A fitted model's guesses for known or invented materials (not first-principles results)

We ran ML-r2SCAN on RuFe6Ge in Pm-3, no. 200 and found that its 11 component of the elastic stiffness tensor in Voigt notation is 248 GPa.
We ran ML-r2SCAN on CdP3 in Pmmn, no. 59 and found that its 11 component of the elastic stiffness tensor in Voigt notation is 122 GPa.
We ran ML-r2SCAN+U on V4AlLiO8 in I-4, no. 82 and found that its 11 component of the elastic stiffness tensor in Voigt notation is 286 GPa.
When CdCaSrP2 in Cmc21, no. 36 is calculated with ML-r2SCAN+rVV10, the 11 component of the elastic stiffness tensor in Voigt notation is 120 GPa.
We ran ML-r2SCAN on Ga4GdNdO9 in Pbam, no. 55 and found that its 11 component of the elastic stiffness tensor in Voigt notation is 270 GPa.
When Pd6Zn3AlSc2 in P42/mmc, no. 131 is calculated with ML-r2SCAN, the 11 component of the elastic stiffness tensor in Voigt notation is 194 GPa.
We ran ML-r2SCAN+rVV10 on TbZrSb in P4/nmm and found that its 11 component of the elastic stiffness tensor in Voigt notation is 127 GPa.
We ran ML-r2SCAN+rVV10 on CsDyZnS3 in Cmcm and found that its 11 component of the elastic stiffness tensor in Voigt notation is 86 GPa.
We ran ML-r2SCAN on MoGa2Zn6Al10Mg4 in P-4m2, no. 115 and found that its 11 component of the elastic stiffness tensor in Voigt notation is 128 GPa.
When Mn17TiTa in P21212, no. 18 is calculated with ML-r2SCAN, the 11 component of the elastic stiffness tensor in Voigt notation is 172 GPa.
We ran ML-r2SCAN+rVV10 on Sn4LiNa2CsN4 in Cm, no. 8 and found that its 11 component of the elastic stiffness tensor in Voigt notation is 95 GPa.
When SrPtAu in Cmcm is calculated with ML-r2SCAN, the 11 component of the elastic stiffness tensor in Voigt notation is 133 GPa.